Estimated by a model fitted to DFT

We ran ML-r2SCAN+rVV10 on a hexagonal La (0001)/orthorhombic PtSi (011) junction and found that its work of separation per unit area is 3 J/m^2.

We ran ML-r2SCAN+rVV10 on a pyrite-type PdSb2 (100)/tetragonal V5Si3 (100) junction and found that its work of separation per unit area is 2.8 J/m^2.

When a pyrochlore Bi2Ru2O7 (111)/hexagonal Co (0001) junction is calculated with ML-r2SCAN+rVV10, the work of separation per unit area is 2.4 J/m^2.

When Ir(001) on Mo-ended Mo3Si(001) (A15 structure) is calculated with ML-r2SCAN+rVV10 (remark: this method has passed no lab check, and failed one on pairs that react), the interface separation energy is 5.5 J/m^2.

When a cubic LuMg (110)/hexagonal NbN (10-10) junction is calculated with ML-r2SCAN+rVV10, the work of separation per unit area is 3.5 J/m^2.

When a cubic LaRh2 (100)/orthorhombic PtGe (001) junction is calculated with ML-r2SCAN+rVV10, the work of separation per unit area is 3 J/m^2.

When Rh(001) on NaTaO3(001) (orthorhombic perovskite structure) is calculated with ML-r2SCAN+rVV10 (remark: this method failed a lab check: a work of adhesion's change between two substrates), the interface separation energy is 1.4 J/m^2.

We ran ML-r2SCAN+rVV10 on a rock-salt ThP (100)/orthorhombic PtSi (100) junction and found that its work of separation per unit area is 2.1 J/m^2.

When P-3m1 SiTe2(0001) on R-3m Al4C3(0001) is calculated with ML-r2SCAN+rVV10 (remark: this method failed a lab check: work of separation), the work of separation per unit area is 0.5 J/m^2.

We ran ML-r2SCAN+rVV10 on a wurtzite CuI (10-10)/rhombohedral BaNiF6 (11-20) junction and found that its work of separation per unit area is 0.6 J/m^2.

We ran ML-r2SCAN+rVV10 on P63mc BeO(11-20) on R-3m RbSmSe2(10-14) and found that its work of separation per unit area is 0.4 J/m^2.

When a hexagonal Ru (0001)/tetragonal BaMoO4 (101) junction is calculated with ML-r2SCAN+rVV10 (remark: this method failed a lab check: work of separation), the work of separation per unit area is 0.8 J/m^2.